ML estimates for known or invented materials (not calculations)

At the ML-r²SCAN+D3 level, germanium-silicon-tellurium glass (14 at.% Ge, 4 at.% Si and 82 at.% Te) (remark: a learned potential made the glass) shows a formation energy of 0.08 eV/atom.
At the ML-r2SCAN level, Mg36.5La11.8Sr3.1O31.1N17.5 glass (remark: a learned potential made the glass) shows a formation energy of -2.07 eV/atom.
According to ML-r²SCAN+D3, germanium-silicon-selenium glass (33 at.% Ge, 17 at.% Si and 50 at.% Se) (remark: a learned potential made the glass) has a formation energy of -0.16 eV/atom.
According to ML-r²SCAN+D3, amorphous Ga12Ge6Te49S33 (remark: a learned potential made the glass) has a formation energy of -0.18 eV/atom.
According to ML-r2SCAN, Al22.1Si7.6Sc6.9Ti1.5O61.8 glass (remark: a learned potential made the glass) has a formation energy of -3.19 eV/atom.
According to ML-r²SCAN+D3, amorphous Pt59Si6Sb4S31 (remark: a learned potential made the glass) has a formation energy of -1.15 eV/atom.
At the ML-r²SCAN+D3 level, germanium-antimony-tellurium-selenium glass (16 at.% Ge, 53 at.% Sb, 9 at.% Te and 22 at.% Se) (remark: a learned potential made the glass) shows a formation energy of -0.02 eV/atom.
According to ML-r2SCAN, Ge17.8Ta10.3Sc4.2O67.7 glass (remark: a learned potential made the glass) has a formation energy of -2.56 eV/atom.
At the ML-r²SCAN+D3 level, gallium-germanium-selenium glass (16 at.% Ga, 42 at.% Ge and 42 at.% Se) (remark: a learned potential made the glass) shows a formation energy of -0.20 eV/atom.
According to ML-r²SCAN+D3, arsenic-sulfur glass (31 at.% As and 69 at.% S) (remark: a learned potential made the glass) has a formation energy of -0.02 eV/atom.
According to ML-r²SCAN+D3, germanium-antimony-selenium glass (23 at.% Ge, 9 at.% Sb and 68 at.% Se) (remark: a learned potential made the glass) has a formation energy of -0.17 eV/atom.
According to ML-r2SCAN, Ge27.2Al10.6O46N16.2 glass (remark: a learned potential made the glass) has a formation energy of -1.92 eV/atom.
According to ML-r2SCAN, Si17.6Ta15.6O51.4N15.3 glass (remark: a learned potential made the glass) has a formation energy of -2.41 eV/atom.
According to ML-r2SCAN, melt-quenched amorphous SiYLaTiOx (Si:Y:La:Ti = 85:9:3:3) (remark: a learned potential made the glass) has a formation energy of -3.02 eV/atom.
According to ML-r²SCAN+D3, amorphous Sb38Se48Te14 (remark: a learned potential made the glass) has a formation energy of -0.15 eV/atom.
At the ML-r2SCAN level, amorphous Si57Sr23Al20 oxide (remark: a learned potential made the glass) shows a formation energy of -3.09 eV/atom.